triclinic Ca<sub>4</sub>ZrN<sub>4</sub> (P-1), Co on the Zr site
functional: ML-HSE06
remark: further charges may be stable
charge-state transition level (0/1-) referenced to the VBM: 1.21 eV

monoclinic titanium dioxide (P2<sub>1</sub>/c), Cr on the Ti site
functional: ML-r2SCAN with HSE06 band edges
remark: further charges may be stable
charge-state transition level (0/1-) referenced to the VBM: 1.73 eV

tetragonal erbium niobate (I4<sub>1</sub>/amd), Nb-on-Er antisite defect
functional: ML-r2SCAN with HSE06 band edges
remark: further charges may be stable; 4f levels left out
charge-state transition level (0/1-) referenced to the VBM: 5.16 eV

monoclinic Co<sub>2</sub>CdGeSe<sub>2</sub>S<sub>2</sub> (C2), N on the Se site
functional: ML-DD-RSH-CAM
remark: further charges may be stable
charge-state transition level (0/1-) referenced to the VBM: 0.74 eV

triclinic Bi<sub>25</sub>GaO<sub>39</sub> (P1), N on the O site
functional: ML-HSE06
remark: further charges may be stable
charge-state transition level (0/1-) referenced to the VBM: 0.92 eV

scheelite lanthanum niobate, Nb-on-La antisite defect
functional: ML-HSE06
remark: further charges may be stable
charge-state transition level (0/1-) referenced to the VBM: 5.16 eV

SrMgGaPN4 (P-1), As on N's site
functional: ML-r2SCAN with HSE06 band edges
remark: further charges may be stable
charge-state transition level (0/1-) referenced to the VBM: 3.51 eV

columbite-type zinc metavanadate, W on the vanadium site
functional: ML-HSE06
remark: further charges may be stable
charge-state transition level (0/1-) referenced to the VBM: 3.39 eV